Estimated by a model fitted to DFT

The O vacancy next to a Li interstitial defect in ferroelectric orthorhombic HfO2 was studied in surrogate hybrid DFT (HSE06), where its binding energy Eb (energy cost of separating the pair) for V_O (q = 0) + Li_i (q = +1) -> (V_O-Li_i) (q = +1) equals 0.68 eV.